# Neural-network predictions for materials that may not exist

When CsKH2 (P4/mmm) is calculated with ML-r2SCAN+rVV10, the formation energy is -0.26 eV per atom.